Compound	Space group	Theory	Remark	Result
HNO2PRb	R-3	ML-r²SCAN and HSE06	-	static dielectric constant ε_0 5.60
amorphous Zn43Mg37Ga20 oxide	-	ML-r²SCAN+rVV10	a learned potential made the glass	formation energy -2.10 eV/atom
Co3LaY	Cmcm	ML-DFT-r2SCAN	-	heat of formation -0.04 eV/atom
InN (10-10) [P63mc] grown on Al2O3 (01-12) [R-3c]	-	ML-r²SCAN+rVV10 with HSE06 band edges	-	VBO (InN relative to Al2O3) 2.42 eV